Surrogate-model predictions

## ferroelectric orthorhombic HfO2, O_i defect immediately neighbouring an interstitial Cu atom
ML-HSE06 results
remark: shallow levels aren't counted
energy of the +3/+2 transition above the valence band top: 0.62 eV

## 4H-SiC [P63mc], nearest-neighbor pair of indium substituting for carbon and substitutional gallium on the silicon sublattice
ML-predicted HSE06 results
remark: shallow levels aren't counted
+2/+1 ionization level above the VBM: 0.15 eV